Estimates, from a fitted model

# ML-estimated linear thermal expansion coefficient [ppm/K]; ML-estimated bulk modulus K [GPa]
SrMn(SiO3)2, 10.5 90
DyAuSb2, 14.9 78
Mg3(NaF4)2, 19.3 70
R-3 CuSiCl6, 25.0 13
Pr3V9Ga2O30, 5.9 76
Al1.98Fe0.02SiO5, 7.2 170
Ca3.95Sr0.05ErB3O10, 7.0 110
V3CrO9, 6.6 53
BrPb2OF, 21.4 37
C3Gd2Y2, 8.2 80
FePdTe4, 14.5 59
Ti6AlAuC4, 9.5 180
CsCaSb, 22.5 20
Al2.01GeO5.27F0.73H0.43, 6.2 150
Hf2SnAs, 9.9 130
Fe2.72Al0.144In0.016O4, 9.7 200
Y0.1Ce0.9Nb6.2, 7.5 130
Er2Ge2Se7, 9.7 43
Ge1.3Si0.7N2O, 3.4 100
KNa2Si17, 8.1 79
Sm2CdO4, 8.5 130
Nb6Zn7, 10.2 160
C2/m Fe0.9Ni0.1Au3O6, 7.4 120
Sm2W2O7, 7.4 170